Surrogate-model predictions

With estimated r2SCAN+rVV10, we obtain for tetragonal PdHg(110)/orthorhombic Y3Ge4(001) a work per unit area to separate the interface into two free surfaces of 1.9 J/m². Calculations on cubic PbTe(111)/orthorhombic Pb2OClF(111) with estimated r2SCAN+rVV10 yield a work per unit area to separate the interface into two free surfaces of 0.34 J/m². With estimated r2SCAN+rVV10, we obtain for Fd-3m LaPt2(111) on P-3m1 Ba5Ta4O15(0001) (remark: this method failed a lab check: work of separation) a work per unit area to separate the interface into two free surfaces of 2.03 J/m². Calculations on La(111) on MgF2(110) (rutile structure) with estimated r2SCAN+rVV10 (remark: this method failed a lab check: a work of adhesion's change between two substrates) yield a reversible work per unit area to separate the interface into two free surfaces of 0.77 J/m². With estimated r2SCAN+rVV10, we obtain for hexagonal Nd(0001)/CuAu-I-type MnPt(101) a work per unit area to separate the interface into two free surfaces of 2.81 J/m². With estimated r2SCAN+rVV10, we obtain for antifluorite Rh2P(110)/cubic Ir(100) a work per unit area to separate the interface into two free surfaces of 4.6 J/m². With estimated r2SCAN+rVV10, we obtain for trigonal Ni2In3(10-10)/cubic YZn(111) a work per unit area to separate the interface into two free surfaces of 3 J/m². With estimated r2SCAN+rVV10, we obtain for P63/mcm Zr5Si3(0001) on Fm-3m LaH2(111) a work per unit area to separate the interface into two free surfaces of 1.91 J/m². With estimated r2SCAN+rVV10, we obtain for hexagonal WS2(0001)/monoclinic Te2O5(10-1) a work per unit area to separate the interface into two free surfaces of 0.27 J/m². Calculations on body-centered cubic W(111)/α-Ti3SiC2(0001) with estimated r2SCAN+rVV10 yield a work per unit area to separate the interface into two free surfaces of 4.46 J/m². With estimated r2SCAN+rVV10, we obtain for tetragonal Co2B(101)/orthorhombic Ru2Si(001) a work per unit area to separate the interface into two free surfaces of 4.14 J/m². Calculations on cubic ScPd3(100)/orthorhombic Pd3S(001) with estimated r2SCAN+rVV10 yield a work per unit area to separate the interface into two free surfaces of 2.96 J/m².